Properties predicted by machine learning for possibly hypothetical materials (not calculations):

Formula	Space group	Case	Functional	Remark	Result
yttrium bismuth telluride (Y₆BiTe₁₂)	R3̄, #148	(0001)-oriented surface	ML-DFT (r2SCAN)	-	surface energy per unit area 0.2 J m⁻²
Ni(001)/SrO(110) (rock salt structure)	-	-	ML-r²SCAN+rVV10 with HSE06 band edges	-	Schottky barrier Φ_n 1.7 eV
gallium aluminum nitride (GaAl₃N₄)	Cm, #8	-	ML-DFT (r2SCAN)	-	α_V/3 at 300 K 3 ppm/K
50.4Al₂O₃–49.6GeO₂ glass (mol%)	-	-	ML-r²SCAN+rVV10	a learned potential made the glass	formation energy -2.7 eV/atom
GaN channel with an a-Si₃N₄ dielectric	-	-	ML-r²SCAN with hybrid band edges	a learned potential made the glass; this method failed a lab check	conduction-band offset (Si₃N₄ minus GaN) 1.9 eV
Sr3HfO5	P-1	-	ML-DFT (r2SCAN)	-	predicted electronic band gap 4.0 eV
junction between BaSnO₃ and PbTi₀.₅Ge₀.₅O₃, strained to La₀.₅Bi₀.₅Al₀.₇₅Sc₀.₂₅O₃ (001)	-	-	an ML model of a dielectric-dependent hybrid+SOC	this method failed a lab check	valence-band offset (BaSnO₃ minus PbTi₀.₅Ge₀.₅O₃) -1.7 eV
ZrVSi on ZnO(0001)	-	-	ML-DFT (r2SCAN)	-	γ_int -2.8 J m⁻²